Estimates, from a fitted model

Columns: ML-estimated elastic stiffness constant C11 [GPa]; ML-estimated enthalpy of formation [eV/atom]
AlGe 120, -0.05
Ga2Fe 200, -0.16
Eu3Hg8Co4 90, -0.26
Li2Ta 90, 0.15
Zr2MoS6 140, -1.4
RbCdH3 40, -0.13
Cu0.9977Ag0.0023 170, -0.01
OTeV 110, -1.4
LaRu4Si12 (No. 204) 280, -0.48
Ir0.6Rh0.4 524, -0.01
Ag0.97Au0.03 (No. 225) 130, 0.00
Li0.2Na0.8F 100, -3.0
Nb2.16Fe10.84 250, -0.06
Mg5CeRh 90, -0.31
V0.27Cr0.73 380, -0.02
ordered Al0.5In0.5As (No. 216) 100, -0.44